Neural-network predictions for known or invented materials (not calculations):

Calculations on NaGaSi2O6 [Pbcn] with ML-r2SCAN+SOC yield a spin-splitting coefficient α for conduction electrons of 0.000 eV Å.
Calculations on cubic CsCaI3 [Pm-3m, cubic] with ML-r2SCAN+SOC yield a spin-splitting coefficient α for conduction electrons of 0.000 eV Å.
Calculations on tetragonal Ca2ZnWO6 [I4/m, tetragonal] with ML-r2SCAN+SOC yield a spin-splitting coefficient α for conduction electrons of 0.000 eV Å.
With ML-r2SCAN+SOC, we obtain for SrHf(BO3)2 [R-3] a spin-splitting coefficient α for conduction electrons of 0.000 eV Å.
With ML-r2SCAN+SOC, we obtain for monoclinic C3H10SCl [P21/m, monoclinic] a spin-splitting coefficient α for conduction electrons of 0.000 eV Å.
With ML-r2SCAN+SOC, we obtain for monoclinic NaLiReAg3O6 [C2/m, monoclinic] a spin-splitting coefficient α for conduction electrons of 0.000 eV Å.
With ML-r2SCAN+SOC, we obtain for trigonal Cs2SnAs2S6 [P-3m1, trigonal] a spin-splitting coefficient α for conduction electrons of 0.000 eV Å.
With ML-r2SCAN+SOC, we obtain for monoclinic CuAsO2 [C2/m, monoclinic] a spin-splitting coefficient α for conduction electrons of 0.000 eV Å.
With ML-r2SCAN+SOC, we obtain for C8H10Tl2O10 [Aem2] a spin-splitting coefficient α for conduction electrons of 0.216 eV Å.
With ML-r2SCAN+SOC, we obtain for monoclinic LiSeH [P21/m, monoclinic] a spin-splitting coefficient α for conduction electrons of 0.000 eV Å.
Calculations on monoclinic BaAl2H8 [P21/m, monoclinic] with ML-r2SCAN+SOC yield a spin-splitting coefficient α for conduction electrons of 0.000 eV Å.
With ML-r2SCAN+SOC, we obtain for Ba2Sr3MnTe6 [C2/c] a spin-splitting coefficient α for conduction electrons of 0.000 eV Å.